Rough figures, taken from calculations and perturbed at random

{"formula": "monoclinic HfO2", "case": "interstitial K diffusion, charge state +1", "xc": "approximate r²SCAN", "ΔEm ([0 1 0] direction) [eV]": 2.88}